Properties predicted by machine learning for real and hypothetical materials (not simulated directly)

* BV2Y in P63/mmc, (10-12) surface: ML-r2SCAN+rVV10 work function 3.39 eV
* 1L WS2 contacted by Hf(10-10): ML-r2SCAN+rVV10 with HSE06 band edges (remark: this method failed a lab check) electron barrier 0.84 eV
* C9H6F3SeOS in P21: ML-r2SCAN+rVV10 predicted band gap 2.71 eV
* Cu6Ga6S7Te5 in P1, (01-1) surface: ML-r2SCAN+rVV10 surface energy 0.57 J/m2